Estimates, from a fitted model

Each compound, then its ML-estimated formation enthalpy [eV/atom]
BaRu0.8Mn0.2O3 = -2.19
LiN = -0.33
PtMo2S2O11 = -1.48
AuCsBr4 = -0.88
EuBr3 = -2.03
SrNi5 = -0.09
Ti0.84Nb0.16O0.0021 = -0.02
Zn2Al10O17 = -3.28
palladium monochloride = -0.47
Sr3Fe8O16 = -2.05
Zr3PbO7 = -3.26
Ni4ZrGe2O10 = -1.96
NI3 = 0.35
BiAg3Se4 = -0.18
Ni3AlCe3Sb7 = -0.77
S6AsBi3 = -0.27
B2H = -0.02
KBTe2 = -0.40
Co2NbGe = -0.39
W10Li6O33 = -2.26
GeAu = -0.01
Rh2CdEuI2Br8 = -0.98
CsPBr6 = -0.83
Rh2SiP = -0.77
Zn4O = -0.51
copper(II) iodide = -0.23
PrSbS2I2 = -1.15
W2CuHf3 = -0.15
Si2PtBr2Cl8 = -1.12
MnLu2O4 = -3.35
Ta0.9Ni0.1P0.83 = -0.86
Ge2S3 = -0.42